Compound & Symmetry & Theory & Result \\
\hline
Bi2Te2S & P-31m & ML-r²SCAN+rVV10 & zero-point energy 18.7 meV/atom \\
F6 Ga1 Li1 Pb1 & P-31c & ML-r²SCAN shifted to the HSE06 gap & ideal solar cell efficiency for a 0.5 μm thick absorber with direct absorption only 0.1 % \\
Rh3 Sc1 Sn2 & P-3m1 & ML-DFT-r2SCAN & imaginary part of the dielectric constant due to interband transitions at 3 eV 12.6 \\
Ba1 Ni1 O5 Y2 & Pnma & ML-r²SCAN+U shifted to the HSE06 gap & RI (long-wavelength limit) 2.01 \\